Ba4TeSe2S (Imma) | ML-HSE | electronic part of the relative permittivity (εel) 4.8
amorphous Zn71In16Zr13 oxide | ML-r2SCAN+rVV10 (remark: a learned potential made the glass) | elastic modulus 100 GPa
IPrTe (#59), F interstitial (F_i) | an ML model of the study of a defect (r2SCAN+rVV10, against HSE06's band edges) (remark: further charges may be stable) | ΔEf of the defect at midgap under optimal growth conditions for its formation 1.0 eV
bismuth selenide (Bi2Se3) (#62), substitutional Zr on the Bi site (ZrBi) | an ML model of the study of a defect (r2SCAN+rVV10, against HSE06's band edges) (remark: further charges may be stable) | ΔEf of the defect at midgap under optimal growth conditions for its formation 0.4 eV
TiTa2Mo (F-43m) | ML-r2SCAN+rVV10 | predicted band gap 0.0 eV
Co2NiTa (#166) | ML-r²SCAN | heat of formation -0.2 eV/atom
Ni18S4Se3Sn3Ta9 (#107) | ML-r²SCAN | bulk elastic modulus 73 GPa
ordered BaSe0.2S0.8 (#71) | ML-r2SCAN and r2SCAN+rVV10 | static dielectric constant ε0 13
zinc metaborate (ZnB2O4) (#227) | ML-r2SCAN, quasi-harmonic to first order | αV/3 at 300 K (r2SCAN) 4 ppm/°C
Br6HgNp2 (#162) | ML-r2SCAN+rVV10 | hole mass 10 m_e
Pd5BiP (P4/mmm), (001) surface | ML-RPBE | RPBE Ead(OH) 0.2 eV
Y3Rh5O12 (Ia-3d) | ML-r²SCAN | electronic dielectric permittivity εel (r2SCAN meta-GGA) 7.1